| Formula | Space group | System | Functional | Remark | Result |
|---|---|---|---|---|---|
| CaMn on amorphous ZrO2 | - | - | ML-DFT (r2SCAN) | a learned potential made the glass | unrelaxed work of separation 3.1 J/m² |
| RbCdAs | P213, cubic | at a temperature of 300 K | ML-DFT (r2SCAN) | - | isotopically pure lattice thermal conductivity 0.9 W/(m K) |
| Ni4Si | C2, monoclinic | - | ML-DFT (r2SCAN) | - | resistivity at 300 K 22 μΩ cm |
| amorphous As22Ge16S62 | - | - | ML-r2SCAN+rVV10 | a learned potential made the glass | formation energy -0.2 eV/atom |
| non-crystalline HfO2–Ta2O5–TiO2 (55.3 mol% HfO2, 25.8 mol% Ta2O5, 18.9 mol% TiO2) | - | - | ML-r2SCAN with HSE06's shift | a learned potential made the glass; this method failed a lab check | predicted Tauc gap 4.5 eV |
| Hf2NbCrC4 | R-3m, rhombohedral | - | ML-DFT (r2SCAN) | - | resistivity at 300 K 57 μΩ cm |
| Mg2TeS | Pmc21, orthorhombic | - | ML-HSE06 with spin-orbit coupling where it matters, averaged at 300 K, over all directions | - | mean hole mass in HSE06 0.9 mₑ |
| ZnInON | P3m1, trigonal | (11-20)-oriented surface | ML-DFT (r2SCAN) | - | surface energy 1.3 J/m2 |
| Ni3Ag | Pm-3m, cubic | Ag–Ni antisite pair, charge: 0 | ML-DFT (r2SCAN) | - | energy to exchange two nearby atoms -0.1 eV |
| SiAs3 | R-3m, rhombohedral | As_Si center | ML-DFT (r2SCAN) | further charges may be stable | transition level above valence band (+1/0) 0.6 eV |
| Bi3AsS6 | P21 | - | ML-r2SCAN+rVV10 | - | bulk modulus 28 GPa |
| Ba3LaSn4O12 | Im-3m, cubic | - | ML-DFT (r2SCAN) | - | shear modulus 90 GPa |
| film of rhombohedral Ni3Se2(10-11) on L-Mg2NF(001) | - | - | ML-r2SCAN+rVV10 with HSE06 band edges | this method failed a lab check | electron barrier 2.1 eV |
| Sc3AsSe2 | C2/m, monoclinic | (131)-oriented surface | ML-r2SCAN+rVV10 | - | work function 3.2 eV |
| SrCoN | Pnma | (011) surface | ML-DFT (r2SCAN) | - | adsorption energy of OH by r2SCAN -1.8 eV |
| B2SiO5 | P-1, triclinic | (010)-oriented surface | ML-DFT (r2SCAN) | - | ionization potential 8.1 eV |
| SrCa2V2O8 | R3, rhombohedral | - | ML-DFT (r2SCAN) | without LO-TO splitting | highest zone-center phonon 896 cm-1 |
| Ti6MnP2 | P-62m, hexagonal | - | ML-DFT (r2SCAN) | without LO-TO splitting | highest zone-center phonon 384 cm-1 |
| 1L phosphorene on a Ca2N electrode | - | - | ML-r2SCAN+rVV10 with HSE06 band edges | this method failed a lab check | electron barrier 0.3 eV |
| Na2BaZrSe4 | Pmmm | - | ML-hybrid DFT (HSE06) | - | predicted band gap 1.3 eV |
| Ag2PTeSe4 | P1, triclinic | (01-1)-oriented surface | ML-DFT (r2SCAN) | - | ionization potential 5.3 eV |
| non-crystalline Sb5Te67Se28 (at.%) | - | - | ML-r2SCAN+rVV10 | a learned potential made the glass | density 5.5 g/cm³ |
| crystalline HfMoC2 on amorphous HfO2 with 2 O/nm² between them | - | - | ML-DFT (r2SCAN) | a learned potential made the glass; this method failed a lab check | effective work function 4.2 eV |
| β-In0.5Ga1.5O3/β-Al1.5Ga0.5O3 on β-Ga2O3(010) | - | - | an ML model of a dielectric-dependent hybrid + spin-orbit coupling | this method failed a lab check | electron barrier from the first layer into the second 2.0 eV |
| non-crystalline Ge12Si27Te61 (at.%) | - | - | ML-r2SCAN+rVV10 | a learned potential made the glass | density 4.5 g/cm³ |
| ErSeF | P4/nmm, tetragonal | at a temperature of 300 K | ML-DFT (r2SCAN) | - | isotopically pure lattice thermal conductivity 4 W/(m K) |
| KGeO(AsO4) | Pna21 | (011) surface | ML-DFT (r2SCAN) | - | surface energy 0.8 J/m2 |
| Al0.6Ti0.4O1.24N0.31/SiGe3 | - | - | ML-r2SCAN with hybrid band edges | a learned potential made the glass; this method failed a lab check | electron barrier 1.1 eV |
| Y3Ni4As4 | Immm, orthorhombic | (121)-oriented surface | ML-DFT (r2SCAN) | - | surface energy 1.0 J/m2 |
| Ta4TiFe2Cu3 | P63/mmc, hexagonal | - | ML-DFT (r2SCAN) | - | predicted band gap 0.0 eV |
| PrSc5ZnGa4Ru | P-42m, tetragonal | - | ML-DFT (r2SCAN) | - | shear modulus 48 GPa |
| CuAu(101) on Sc2Si2O7(111) (thortveitite structure) | - | - | ML-r2SCAN+rVV10 with HSE06 band edges | - | electron barrier 2.5 eV |